| compound | method | remark | conduction-band edge of B<sub>1</sub>O<sub>0.91</sub>N<sub>0.39</sub> above that of GaN [eV] |
|---|---|---|---|
| GaN/BO<sub>0.91</sub>N<sub>0.39</sub> interface | ML-r²SCAN with hybrid band edges | a learned potential made the glass; this method failed a lab check | 4.26 |